Estimates, from a fitted model

Columns: ML-estimated band gap [eV]; ML-estimated Young's modulus [GPa]
Li1.78Na0.22O: 6.45 138
Cu1.92Li0.08S4SnZn: 1.49 76
NaSmZnS3: 2.99 60
Ca3InSe4Cl: 2.76 52
Ce2P2AgO: 0.61 109
ScAsS4 [I4_1/amd]: 2.15 43.3
SiSnRuSe2S3: 1.49 51
Li4TaP3 [Ibca]: 1.57 58
CdAgSCl: 2.44 34.1
Ca0.92Ba0.08Se: 3.90 80
B0.35C0.65N [P6_3mc]: 4.86 158
Y0.99Er0.01H1.6O0.7: 2.68 141
CsSmSn0.5Ge0.5Se4: 2.03 31.0
Rb2NiGe3Se8: 1.62 28.5
Mg0.1Ga1.9O3: 5.08 215
La1.32Bi0.68S3: 1.37 79
Bi4BrF3N4: 1.79 73
Pt(NbO3)2: 1.96 187
AgAl3P0.1As1.9Se2 [P-4m2]: 2.16 72
AlBr6Cl3HfK2: 4.13 16.0
MgZn3Te3.25Se0.75 [F-43m]: 2.41 55
Cs0.35Rb0.65SnI3 [Pnma]: 1.65 18.1
NbZn2BiO6: 2.77 118
K2Ag6W2S5O23: 3.20 42.2